# Output of a DFT surrogate for real and hypothetical materials (not calculations)

ML-r²SCAN, quasi-harmonic to first order gives BiB₃O₆ (space group P2₁/m, monoclinic) a mean linear thermal expansion coefficient at 300 K from r2SCAN of 7.3 10⁻⁶/K.
ML-r2SCAN predicts that Li₃AsO₄ (space group I-43m, cubic) has a modulus of elasticity in shear of 51 GPa.
ML-r2SCAN gives GdCoOS (space group Pmmn, orthorhombic) a modulus of elasticity in shear of 41.2 GPa.
an ML model of a dielectric-dependent hybrid + SOC gives the LaScO₃/LaGaO₃ heterojunction (substrate: Ba₀.₅Sr₀.₅Zr₀.₇₅Sn₀.₂₅O₃(001)) (remark: this method failed a lab check) a conduction-band offset (LaGaO₃ minus LaScO₃) of -0.84 eV.
ML-r2SCAN predicts that the (001) surface of Ca15Sn16TeO48 (space group P1) has an ionization potential of 4.39 eV.
ML-HSE06 on a learned potential's paths gives Ag migration by the interstitial mechanism in AgHg2AlS4 (space group I-42m) (charge: 1, path: the easiest) a migration barrier of 0.16 eV.
ML-r2SCAN predicts that glassy silicon titanium oxynitride (Ti/(Si+Ti) = 0.15, N/(N+O) = 0.22) (remark: a learned potential made the glass) has a formation energy of -2.45 eV per atom.
ML-r²SCAN with HSE06 band edges predicts that Ge at the Si position in SiC (space group R3m, rhombohedral) (remark: further charges may be stable) has an E(+/0) - E_VBM of 0.01 eV.